At the ML-r2SCAN+rVV10 level, SrYInO4 in P21/m shows an electron effective mass m* of 0.5 mₑ.
According to ML-DFT (r2SCAN), rhombohedral strontium palladium oxide SrPdO$_3$ in R-3c has an electron effective mass m* of 1.0 mₑ.
According to ML-r2SCAN+rVV10, rhombohedral lithium indium fluoride Li$_3$InF$_6$ in R-3 has an electron effective mass m* of 0.8 mₑ.
According to ML-DFT (r2SCAN), orthorhombic SrPdP$_2$O$_7$ in Imma has an electron effective mass m* of 4 mₑ.
At the ML-r2SCAN+rVV10 level, Cs2RbRhO2 in Pnnm shows an electron effective mass m* of 2.3 mₑ.
At the ML-DFT (r2SCAN) level, triclinic cesium rubidium gold iodide Cs$_3$Rb$_3$Au$_5$I in P1 shows an electron effective mass m* of 0.5 mₑ.
According to ML-r2SCAN+rVV10, orthorhombic mercury zinc sulfide HgZnS$_2$ in Pna2$_1$ has an electron effective mass m* of 0.13 mₑ.
At the ML-DFT (r2SCAN) level, trigonal potassium chromium silver fluoride KCr$_2$Ag$_2$F$_{10}$ in P3$_1$21 shows an electron effective mass m* of 11 mₑ.
According to ML-r2SCAN+rVV10, triclinic RbVOCl$_4$ in P1 has an electron effective mass m* of 7 mₑ.
According to ML-DFT (r2SCAN), trigonal Au$_7$P$_{10}$I in P-31m has an electron effective mass m* of 0.25 mₑ.
According to ML-DFT (r2SCAN), YBiO2F2 in P-4m2 has an electron effective mass m* of 0.5 mₑ.
According to ML-r2SCAN+rVV10, monoclinic Sc$_3$AsO$_6$ in P2$_1$/c has an electron effective mass m* of 1.8 mₑ.
According to ML-r2SCAN+U+rVV10, monoclinic potassium lithium chromium chloride KLiCrCl$_6$ in C2 has an electron effective mass m* of 8 mₑ.
According to ML-DFT (r2SCAN), tetragonal zinc platinum oxide Zn$_2$PtO$_4$ in I4mm has an electron effective mass m* of 0.7 mₑ.
According to ML-r2SCAN+rVV10, Si8H7CdFO6 in P-1 has an electron effective mass m* of 1.5 mₑ.
According to ML-DFT (r2SCAN), monoclinic Be$_2$O(SO$_4$) in C2/m has an electron effective mass m* of 0.6 mₑ.